# Learned estimates of DFT results for materials that may not exist (not calculations)

P2/c InNbO4(110) on I-42d AgInS2(101) by ML-r²SCAN+rVV10 with HSE06 band edges -> valence band step from the substrate to the film -2.34 eV